monoclinic Cu2GeS3(010)/orthorhombic MoO3(100) heterointerface / ML-r²SCAN+rVV10 with HSE06 band edges / band offset VBM(Cu2GeS3) − VBM(MoO3) 2.49 eV
hexagonal Mg4C2SAs (P-6m2) / ML-DFT-r2SCAN / compression modulus 89 GPa
orthorhombic Ni2AlW (Cmcm) / ML-DFT-r2SCAN / compression modulus 230 GPa
orthorhombic Ac3CoO6 (Pnn2) / ML-r²SCAN+rVV10 / shear modulus of elasticity 41.4 GPa
tetragonal NaAcOTe (P4/nmm) / ML-DFT-HSE06 / ion-clamped dielectric constant 4.98
rhombohedral Cd4TeSe3 (R3m), P substitutional on Se (P(Se)) / ML-r²SCAN+rVV10 with HSE06 band edges (remark: further charges may be stable) / trap level E_t − E_v (-1/0) 0.07 eV
monoclinic GaPO4 (gallium(III) phosphate) (Cc) / ML-DD-r²SCANH / estimated E_gap 9.32 eV
trigonal TlTaO3 (P-31c), for T = 300 K / ML-r²SCAN+rVV10 / isotope-pure lattice thermal conductivity (LTC) 2.29 W/(m·K)
monoclinic Nb2O5 (diniobium pentoxide) (P21/m), F substitutional on O (F(O)) / ML-DD-RSH-CAM (remark: further charges may be stable) / trap level E_t − E_v (0/+1) 4.28 eV
hafnium-zirconium-calcium metallic glass (67 at.% Hf, 19 at.% Zr and 14 at.% Ca) / ML-DFT-r2SCAN (remark: a learned potential made the glass) / formation energy relative to the pure elements 0.21 eV/atom
rhombohedral AgMgCl3 (R-3) / ML-r²SCAN+rVV10 / formation energy from the elements -1.59 eV/atom
cubic Ba2ZnMoO6 (Fm-3m) / ML-r²SCAN+U / electron effective mass 1.75 mₑ
MgS0.5625Se0.4375/Si0.90625Sn0.09375 on Si(001) / ML-HSE06 with spin–orbit coupling (remark: this method failed a lab check) / band offset CBM(Si0.90625Sn0.09375) − CBM(MgS0.5625Se0.4375) -0.46 eV
orthorhombic Zr5Sc22Cu14Rh7 (Pmmm), (101) surface / ML-RPBE / DFT-RPBE adsorption energy E_ads of H -0.88 eV
monoclinic Sr3TiIn3 (C2/m) / ML-DFT-r2SCAN / formation energy from the elements -0.38 eV/atom
tetragonal Ga2SrSe4 (I-4) / ML-DFT-r2SCAN / shear modulus of elasticity 17.4 GPa